Formula & Space group & Theory & High-frequency dielectric constant ε_∞ (r2SCAN) \\
\hline
YbTm2Ag3Se6 & R-3m & ML-r2SCAN & 8.8 \\